Predictions of a model fitted to DFT for possibly hypothetical materials (not calculations):

The (10-17) surface of Cd4RbAs3 [R-3m] was studied in ML-r2SCAN+rVV10, where its surface energy per unit area equals 0.51 J/m².
Within ML-r2SCAN+rVV10, a-Sb7Se14Te79 (remark: a learned potential made the glass) is found to have a Young's modulus of 19.0 GPa.
The (Li_Rh + Rh_Li) defect complex in RhLiO2 [R-3m] (charge: 0) was studied in ML-DFT-r2SCAN, where its close anti-site pair energy equals 1.88 eV.
Within ML-r2SCAN+U, orthorhombic yttrium indium oxide is found to have an average electron effective mass of 0.40 m_e.
CdBF5 [C2/c] was studied in ML-DFT-r2SCAN (remark: without LO-TO splitting), where its top zone-centre optical mode equals 1111 cm⁻¹.
Within ML-DFT-r2SCAN, a neutral Ag vacancy in PdPtAgAl [P4mm] (Ag-rich) is found to have a formation enthalpy of 0.69 eV.
NpLiLaO6 [C2] was studied in ML-DFT-HSE06, where its clamped-ion dielectric permittivity ε(∞) equals 4.12.
Within ML-r2SCAN+rVV10 with HSE06 band edges, Ga(010) on litharge-structured PbO(001) is found to have an electron injection barrier of 1.09 eV.